Surrogate-model predictions

PrCd(111) [Pm-3m]/TlCl(110) [Pm-3m] | estimated r2SCAN+rVV10 (remark: this method failed a lab check: work of separation) | W_sep 1.18 J/m^2
YCo5(10-10) [P6/mmm]/PdGe(101) [Pnma] | estimated r2SCAN+rVV10 | W_sep 3.47 J/m^2
CoSn2(110) [I4/mcm]/ZnO2H2(001) [P212121] | estimated r2SCAN+rVV10 (remark: this method failed a lab check: work of separation) | W_sep 0.91 J/m^2
HfIr3(111) [Pm-3m]/TaGe2(0001) [P6222] | estimated r2SCAN+rVV10 | W_sep 4.83 J/m^2
CoB(110) [Pnma]/Ru(0001) [P63/mmc] | estimated r2SCAN+rVV10 | W_sep 4.7 J/m^2
Li2O(111) (antifluorite structure) covered by Ir(111) | estimated r2SCAN+rVV10 (remark: this method failed a lab check: a work of adhesion's change between two substrates) | W_sep 0.83 J/m^2
TlBiS2(10-14) [R-3m]/Nd2O2Te(103) [I4/mmm] | estimated r2SCAN+rVV10 | W_sep 0.91 J/m^2
P63/m Ti3Se4(10-10) on Fm-3m Cs2ZrCl6(100) | estimated r2SCAN+rVV10 (remark: this method failed a lab check: work of separation) | W_sep 0.54 J/m^2
ZnCl2(010) [Pna21]/MgF2(110) [P42/mnm] | estimated r2SCAN+rVV10 | W_sep 0.63 J/m^2
BN(110) [F-43m]/GdTaO4(001) [P2/c] | estimated r2SCAN+rVV10 | W_sep 1.57 J/m^2
Mg(0001) on LiF(001) (rock salt structure) | estimated r2SCAN+rVV10 (remark: this method failed a lab check: a work of adhesion's change between two substrates) | W_sep 0.22 J/m^2
P-3m1 Co2AlSi2(0001) on Pmn21 Ag3AsS4(010) | estimated r2SCAN+rVV10 (remark: this method failed a lab check: work of separation) | W_sep 1.61 J/m^2
Nb5Te4(100) [I4/m]/Sc3InN(110) [Pm-3m] | estimated r2SCAN+rVV10 | W_sep 1.08 J/m^2
C-terminated Ti3AlC(111) (antiperovskite structure) covered by Ag(111) | estimated r2SCAN+rVV10 (remark: this method has passed no lab check, and failed one on pairs that react) | W_sep 2.31 J/m^2
Fe4N(100) [Pm-3m]/MoB2(10-14) [R-3m] | estimated r2SCAN+rVV10 | W_sep 4.77 J/m^2
Mo3B2(100) [P4/mbm]/Ti3O(0001) [P-31c] | estimated r2SCAN+rVV10 | W_sep 5.14 J/m^2
Ti5Si3(10−10) (Mn5Si3 structure) covered by Pb(111) | estimated r2SCAN+rVV10 (remark: this method has passed no lab check, and failed one on pairs that react) | W_sep 1.58 J/m^2
P63/m Nb3S4(10-10) on Fm-3m Co2MnGa(110) | estimated r2SCAN+rVV10 | W_sep 1.96 J/m^2
Ti5Si4(100) [P41212]/CaIn2P2(0001) [P63/mmc] | estimated r2SCAN+rVV10 (remark: this method failed a lab check: work of separation) | W_sep 2.28 J/m^2
BaCu2O2(001) [I41/amd]/BaTiO3(100) [P4mm] | estimated r2SCAN+rVV10 | W_sep 2.55 J/m^2
CdS(100) [F-43m]/BaTiO3(11-20) [R3m] | estimated r2SCAN+rVV10 | W_sep 0.73 J/m^2
Im-3m Li(100) on P63/mmc C(0001) | estimated r2SCAN+rVV10 | W_sep 0.75 J/m^2
Fm-3m Al(110) on Pbca PdSe2(001) | estimated r2SCAN+rVV10 (remark: this method failed a lab check: work of separation) | W_sep 0.94 J/m^2
YB2(11-20) [P6/mmm]/BaMg2Sb2(10-11) [P-3m1] | estimated r2SCAN+rVV10 (remark: this method failed a lab check: work of separation) | W_sep 1.39 J/m^2